# Values estimated by a neural network for real and hypothetical materials (not first-principles results)

With ML-r2SCAN with HSE06 band edges, we obtain for the Nb(Na) defect in sodium orthothioborate (#62) (remark: further charges may be stable) an acceptor ionization energy (0/−) of 3.20 eV.

Calculations on PtCoO2(01-12) (R-3m)/InP(111)A (F-43m), fit 2 with ML-r2SCAN+rVV10 (remark: this method failed a lab check) yield a work of separation per unit area of 1.42 J/m^2.

With ML-DFT-r2SCAN, we obtain for ZnSmPO (#64) (remark: 4f levels left out) a predicted VBM–CBM gap of 1.17 eV.

Calculations on zinc(II) fluoride (#10) with ML-DFT-r2SCAN yield a static relative permittivity of 7.6.